amorphous (P$_{2}$O$_{5}$)$_{0.591}$(La$_{2}$O$_{3}$)$_{0.227}$(HfO$_{2}$)$_{0.182}$ was studied in ML-r2SCAN+rVV10 (remark: a learned potential made the glass), where its tensile modulus equals 58 GPa.

the MoSi$_{2}$(001) [I4/mmm]/MgO(100) [Fm$\bar{3}$m] interface, lattice match 2 was studied in ML-r2SCAN+rVV10 with HSE06 band edges (remark: this method failed a lab check), where its Schottky barrier Φ$_{n}$ equals 3.4 eV.